# Estimates from a network trained on simulations for known or invented materials (not simulated directly)

| Formula | Space group | Functional | Imaginary dielectric function ε2 (interband only) at 1.25 eV |
|---|---|---|---|
| In2Ga2FeCo14Ge | F-43m | ML-r2SCAN | 28.7 |